# Output of a DFT surrogate for possibly hypothetical materials (not simulated directly)

Calculations on K2B12F12 [C2/c] with ML-r2SCAN yield a vibrational free energy at 600 K of -3 meV atom⁻¹.
Calculations on RuK2ONCl5 [Pnma] with ML-r2SCAN yield a vibrational free energy at 600 K of -154 meV atom⁻¹.